Machine-learning estimates, not calculations

## zinc-blende ZnSe, +2 state of interstitial Zr atoms
ML-predicted HSE06 results
diffusion barrier: 1.48 eV

## SnO [P4/nmm], interstitial Pd carrying total charge +2, tetragonal
ML-estimated HSE06 results
hopping barrier for long-range diffusion: 0.91 eV

## tetragonal ZrO2, W interstitial carrying total charge +2
ML-predicted r2SCAN results
rate-limiting migration barrier: 2.23 eV

## WSe2, interstitial P atoms, q = +1, bulk 2H
estimated HSE06 results
migration barrier: 1.1 eV

## TaN [P-6m2], Ca migration by the vacancy mechanism, WC-type, on N's site, paired with a vacancy of N
estimated r2SCAN results
activation energy for migration: 4.48 eV

## TiN [Fm-3m], Al hopping via vacancies, rock-salt, on N's site, paired with a vacancy of N
estimated r2SCAN results
long-range migration barrier: 3.79 eV

## bulk 2H-WS2, Si in interstitial configuration in the 0 charge state
estimated r2SCAN results
hopping barrier for long-range diffusion: 0.83 eV

## wurtzite BeO, mobile interstitial Fe with charge +1
surrogate r2SCAN results
migration barrier: 1 eV

## rhombohedral LiTaO3, O-site S with an adjacent O vacancy [+2]
estimated r2SCAN results
diffusion barrier: 2.04 eV

## Cu2O, Si atom at an interstitial site in the +4 charge state, cuprite
ML-r2SCAN results
diffusion barrier: 1.12 eV

## TiSi2 [Fddd], vacancy-mediated Te_Si (V_Si partner), C54
ML-r2SCAN results
kinetic barrier to long-range diffusion: 1.15 eV

## bixbyite In2O3, Ge_int in charge state +4
ML-predicted r2SCAN results
hopping barrier for long-range diffusion: 1.5 eV

## rock-salt MgO, Fe(i) with charge +3
ML-predicted r2SCAN results
activation energy for migration: 0.8 eV

## Au, Zr on Au moving with a neighbouring V_Au, fcc
estimated r2SCAN results
hopping barrier for long-range diffusion: 1.21 eV

## BN [F-43m], Pd in interstitial configuration, q = +1, zinc-blende
surrogate r2SCAN results
activation energy for migration: 1.46 eV

## bixbyite Y2O3, +1 state of Cl in interstitial configuration
surrogate r2SCAN results
migration barrier: 1.58 eV

## CaF2 [Fm-3m], interstitial As diffusion, fluorite-type, charge +1
surrogate r2SCAN results
kinetic barrier to long-range diffusion: 0.97 eV

## MoS2, interstitially diffusing Ta in charge state +1, bulk 2H
estimated HSE06 results
long-range migration barrier: 1.49 eV

## Sc2O3 [Ia-3], interstitial S diffusion, bixbyite, charge -2
ML-r2SCAN results
migration energy: 1.95 eV

## zinc-blende ZnS, W on the Zn site paired with a Zn vacancy carrying total charge +2
ML-HSE06 results
migration barrier: 2.09 eV

## In0.5Ga0.5As, with In and Ga in alternate (001) planes (the real alloy is mostly random), Al interstitial in the +1 charge state
surrogate HSE06 results
long-range migration barrier: 0.94 eV

## GaP, interstitial Be atom [+2], zinc-blende
estimated r2SCAN results
rate-limiting migration barrier: 0.88 eV

## θ-Al2O3, W substituting Al and migrating via a Al vacancy [-2]
ML-estimated HSE06 results
migration barrier: 2.91 eV

## La2O3 [P-3m1], cobalt migration by the interstitial mechanism, hexagonal, charge +3
ML-estimated r2SCAN results
diffusion barrier: 1.43 eV